Machine-learning estimates, not calculations

Ge, Ga_Ge with a neighbouring V_Ge with charge 0, diamond-cubic by ML-predicted HSE06 → migration barrier 1.03 eV
ZrO2 (P42/nmc), migration of interstitial Ta, tetragonal, charge 0 by estimated r2SCAN → diffusion barrier 1.74 eV
GeO2 (P3121), migration of interstitial W, α-quartz, charge +6 by ML-estimated HSE06 → migration barrier 1.78 eV
GaN (P63mc), Mo on Ga moving with a neighbouring V_Ga with charge 0, wurtzite by ML-HSE06 → migration energy 2.96 eV
hcp Ru, substitutional Al on the Ru sublattice diffusing with a Ru vacancy by ML-predicted r2SCAN → migration barrier 2.12 eV
Si3N4 (P63/m), S on N moving with a neighbouring V_N, q = 0, β-phase by ML-r2SCAN → migration barrier 5.19 eV
AlAs (F-43m), Si migration by the interstitial mechanism, zinc-blende, charge -1 by surrogate HSE06 → energy barrier for diffusion (excluding formation) 0.91 eV
litharge-type SnO, +2 state of diffusing Ge interstitials by ML-predicted HSE06 → migration barrier 0.97 eV
bcc W, P_W–V_W complex by ML-r2SCAN → diffusion barrier 1.93 eV
Al2O3, Cu_Al–V_Al pair [-4], θ-phase by estimated r2SCAN → migration energy 2.37 eV
AlN, O in interstitial configuration carrying total charge +2, wurtzite by ML-estimated r2SCAN → activation energy for migration 2.21 eV
rock-salt MgO, C_O-V_O pair with charge +2 by ML-predicted r2SCAN → energy barrier for diffusion (excluding formation) 2.91 eV
3C-SiC, Be atom at an interstitial site in charge state 0 by ML-r2SCAN → kinetic barrier to long-range diffusion 2.08 eV
HfO2 (P21/c), interstitial Fe atom [+3], monoclinic by surrogate r2SCAN → migration enthalpy 3.29 eV
ZrN (Fm-3m), Ge substituting N and migrating via a N vacancy, rock-salt by ML-r2SCAN → migration barrier 3.84 eV
ZnSe, Ta atom at an interstitial site with charge +1, zinc-blende by surrogate r2SCAN → migration enthalpy 1.16 eV
fluorite CaF2, Zr in interstitial configuration in charge state +2 by ML-predicted r2SCAN → migration barrier 2.02 eV
BN (F-43m), Be interstitial [0], zinc-blende by surrogate r2SCAN → rate-limiting migration barrier 1.62 eV
ZnS (F-43m), W(i), q = +3, zinc-blende by ML-predicted r2SCAN → hopping barrier for long-range diffusion 1.4 eV
GaP (F-43m), +4 state of Si in interstitial configuration, zinc-blende by ML-estimated r2SCAN → kinetic barrier to long-range diffusion 1.93 eV
Cu2O, Ta_i, q = +2, cuprite by estimated r2SCAN → activation energy for migration 0.8 eV
TiC (Fm-3m), vacancy-mediated tin diffusion, rock-salt, on Ti's site, paired with a vacancy of Ti by surrogate r2SCAN → energy barrier for diffusion (excluding formation) 4.81 eV
ZnTe, As atom at an interstitial site carrying total charge +3, zinc-blende by ML-r2SCAN → energy barrier for diffusion (excluding formation) 1.06 eV
silicon, La_Si–V_Si complex [+3] by ML-estimated r2SCAN → migration enthalpy 2.86 eV